Q: What does ML-DD-RSH-CAM give for a niobium dopant on a hafnium site (Nb_{Hf}) in hexagonal Ba2HfO4 [P63mc] (remark: further charges may be stable)?
A: The (0/1+) defect level above the top of the valence band is 4.6 eV.